Machine-learning estimates for possibly hypothetical materials

ZrB2 on β-Ga2O3(001) by ML-r²SCAN with HSE06 band edges (remark: this method failed a lab check) → electron Schottky barrier 0.15 eV
Nb3Rh–β-Ga2O3(-201) interface by ML-r²SCAN with HSE06 band edges (remark: this method failed a lab check) → electron Schottky barrier -0.13 eV
Er5Ga3 on ZnS(110) by ML-r²SCAN with HSE06 band edges (remark: this method failed a lab check; 4f levels left out) → electron Schottky barrier 0.73 eV
TaS2–c-BN(001) interface by ML-r²SCAN with HSE06 band edges (remark: this method failed a lab check) → electron Schottky barrier 3.45 eV
VB on Si(110) by ML-r²SCAN with HSE06 band edges (remark: this method failed a lab check) → electron Schottky barrier 0.52 eV
Zr3In–β-Ga2O3(-201) interface by ML-r²SCAN with HSE06 band edges (remark: this method failed a lab check) → electron Schottky barrier -0.30 eV
Ta5Sb4–Si(001) interface, with F segregation by ML-r²SCAN with HSE06 band edges (remark: this method failed a lab check) → electron Schottky barrier 0.52 eV
OsO2–diamond(110) interface by ML-r²SCAN with HSE06 band edges (remark: this method failed a lab check) → electron Schottky barrier 3.87 eV